Neural-network predictions for real and hypothetical materials.

- KPF$_4$ (P2$_1$, no. 4): ML-r²SCAN predicted band-gap energy 5.33 eV
- Cs$_5$SbO (Immm, no. 71): ML-r²SCAN+rVV10 predicted band-gap energy 0.61 eV
- BaAg$_3$Te$_3$ (Immm, no. 71): ML-r²SCAN+rVV10 predicted band-gap energy 0.00 eV
- Tl$_3$GaF$_6$ (R-3, no. 148): ML-r²SCAN predicted band-gap energy 4.08 eV
- MgCa$_2$Pb$_2$ (R-3m, no. 166): ML-r²SCAN predicted band-gap energy 0.00 eV
- Ba3Ag3GaTe6 (Cmc21): ML-r²SCAN+rVV10 predicted band-gap energy 0.95 eV
- TaV$_4$C$_4$ (I4/m, no. 87): ML-r²SCAN predicted band-gap energy 0.00 eV
- monoclinic Ca2IrNbO6 (P2_1/c, #14): ML-r²SCAN predicted band-gap energy 1.41 eV
- AgAsO$_3$ (Fd-3m, no. 227): ML-r²SCANh predicted band-gap energy 1.29 eV
- Zr3Pt (P63cm): ML-r²SCAN predicted band-gap energy 0.00 eV
- Y$_6$IrAg$_5$ (Cmmm, no. 65): ML-r²SCAN predicted band-gap energy 0.00 eV
- Sr$_3$Ca$_3$Fe$_4$Mo$_2$O$_{18}$ (Fmmm, no. 69): ML-r²SCAN+U predicted band-gap energy 1.49 eV